# Output of a DFT surrogate for known or invented materials

CsVOF4 (Pnma); ML-r2SCAN meta-GGA; heat of formation: -3.11 eV per atom